Estimates from a network trained on simulations

According to ML-DFT-r2SCAN, a (100) slab of Nb5Te4 (C2/m) has an E_surf of 0.31 J/m^2. According to ML-r²SCAN+U+rVV10, PbBaO(BO3) (Pnma) has a shear modulus μ of 26.6 GPa. At the ML-r²SCAN+rVV10 level, amorphous Zn0.47Si0.29W0.16Ge0.08Ox (remark: a learned potential made the glass) shows a mass per unit volume of 4.66 g/cm^3. At the ML-r²SCAN+rVV10 level, a Bi (01-12) contact to ML MoTe2 shows a W_ad (unrelaxed) of 0.36 J/m^2. According to ML-r²SCAN with HSE06 band edges, diamond (111) covered by Co2Si (remark: this method failed a lab check) has a Schottky barrier Φ_n of 4.34 eV. According to ML-r²SCAN+U, Cu2F12MoTc (Pc) (remark: without LO-TO splitting) has a top zone-centre optical mode of 669 1/cm. At the ML-DFT-r2SCAN level, a (100) slab of Mo3Si4 (Imm2) shows an E_surf of 2.25 J/m^2. According to ML-DFT-r2SCAN, O4SnW (I41/amd) has a shear modulus μ of 30.7 GPa.